Rough figures, taken from calculations and perturbed at random

## monoclinic HfO2, Mg_Hf substitution
approximate HSE06 results
transition level above valence band (0/-2): 1.42 eV